Machine-learning estimates, not calculations

ML-estimated r²SCAN+rVV10 run on Cmcm NiB(010) on a F-43m HfPdSn(100) substrate (remark: this method failed a lab check: work of separation) finished: work of separation = 2.5 J/m²
ML-estimated r²SCAN+rVV10 run on Cmcm DyCl3(021) on an I4_1/amd TiO2(101) substrate finished: work of separation = 0.5 J/m²
ML-estimated r²SCAN+rVV10 run on Pm-3m SmRh(100) on a Fm-3m Pt(110) substrate finished: work of separation = 4.7 J/m²
ML-estimated r²SCAN+rVV10 run on Cmcm CaAg(001) on an I4mm BaSrTi2O6(100) [perovskite (110)] substrate (remark: this method failed a lab check: work of separation) finished: work of separation = 1.6 J/m²
ML-estimated r²SCAN+rVV10 run on Pm-3m ScPt3(111) on a R-3m PdCoO2(01-15) substrate finished: work of separation = 2.7 J/m²
ML-estimated r²SCAN+rVV10 run on Pm-3m Ni3Si(110) on a Fm-3m K2Te(110) substrate (remark: this method failed a lab check: work of separation) finished: work of separation = 1.2 J/m²
ML-estimated r²SCAN+rVV10 run on Fddd TiGe2(010) on P63/mmc Nd(0001) finished: work of separation = 2.4 J/m²
ML-estimated r²SCAN+rVV10 run on R-3m RbYS2(10-14) on a P-42_1m BaTe3(101) substrate finished: work of separation = 0.5 J/m²
ML-estimated r²SCAN+rVV10 run on Im-3m Li(110) on a R-3 BaSnF6(11-20) substrate (remark: this method failed a lab check: work of separation) finished: work of separation = 3.5 J/m²
ML-estimated r²SCAN+rVV10 run on Fm-3m Pd(111) on P-31m Ta2N(11-2-1) finished: work of separation = 4.6 J/m²
ML-estimated r²SCAN+rVV10 run on R-3c InF3(10-14) on R3m KBrO3(11-20) finished: work of separation = 0.8 J/m²
ML-estimated r²SCAN+rVV10 run on Pbca ZnSb(100) on a R-3m NaLuS2(10-14) substrate finished: work of separation = 0.3 J/m²
ML-estimated r²SCAN+rVV10 run on Fm-3m Pt(100) on a Fm-3m NaF(100) substrate (remark: this method failed a lab check: work of separation) finished: work of separation = 0.4 J/m²
ML-estimated r²SCAN+rVV10 run on Fm-3m Ag(100) on I4/mmm WSi2(101) finished: work of separation = 2.3 J/m²
ML-estimated r²SCAN+rVV10 run on Cmcm TiSi2(010) on Pnma SrCO3(101) (remark: this method failed a lab check: work of separation) finished: work of separation = 0.9 J/m²
ML-estimated r²SCAN+rVV10 run on Im-3m W(110) on a Pnma LaYO3(100) substrate (remark: this method failed a lab check: work of separation) finished: work of separation = 1.9 J/m²